Surrogate-model predictions

Within estimated r2SCAN+rVV10, the Ag(100)/Y₂BiO₂(101) interface is found to have a W_sep of 1 J/m^2.

the LaCuO₃(011̄2)/Pt₂Si(100) interface was studied in estimated r2SCAN+rVV10, where its W_sep equals 3 J/m^2.

Within estimated r2SCAN+rVV10, the Pb₂ZrTiO₆(100) [perovskite (110)]/perovskite CaSnO₃(001) interface is found to have a W_sep of 3.1 J/m^2.

the WB(001)/Fe₂B(001) interface was studied in estimated r2SCAN+rVV10, where its W_sep equals 6.3 J/m^2.

Within estimated r2SCAN+rVV10, Im-3m Cr(110) on P63/mmc C(0001) is found to have a W_sep of 1.2 J/m^2.

the AgGaS₂(110)/As₂Te₃(100) interface was studied in estimated r2SCAN+rVV10, where its W_sep equals 0.4 J/m^2.

Within estimated r2SCAN+rVV10, P4/mbm V3B2(100) on Im-3m Li(111) is found to have a W_sep of 2.5 J/m^2.

Within estimated r2SCAN+rVV10, the ZrCoBi(110)/MoSe₂(0001) interface is found to have a W_sep of 0.6 J/m^2.

PbF₂(110) covered by Ni(111) was studied in estimated r2SCAN+rVV10 (remark: this method failed a lab check: a work of adhesion's change between two substrates), where its W_sep equals 0.7 J/m^2.

Within estimated r2SCAN+rVV10, Li-ended LiAlO₂(101) covered by Co(0001) (remark: this method failed a lab check: a work of adhesion's change between two substrates) is found to have a W_sep of 0.8 J/m^2.

Within estimated r2SCAN+rVV10, the BaF₂(110)/ScPdSb(110) interface is found to have a W_sep of 1.1 J/m^2.

Within estimated r2SCAN+rVV10, Pm-3m CuAu3(110) on Fd-3m LaPt2(110) is found to have a W_sep of 3.2 J/m^2.

the Ir₂Si(010)/Pt(111) interface was studied in estimated r2SCAN+rVV10, where its W_sep equals 4.1 J/m^2.

the Pd₇Se₂(001)/GaAs(110) interface was studied in estimated r2SCAN+rVV10 (remark: this method failed a lab check: work of separation), where its W_sep equals 1.6 J/m^2.

Within estimated r2SCAN+rVV10, the Ti₂InN(0001)/ZnAs₂(010) interface (remark: this method failed a lab check: work of separation) is found to have a W_sep of 2.9 J/m^2.

Within estimated r2SCAN+rVV10, Tl(0001) on SrO-ended SrTiO3(001) (cubic perovskite structure) (remark: this method failed a lab check: a work of adhesion's change between two substrates) is found to have a W_sep of 0.5 J/m^2.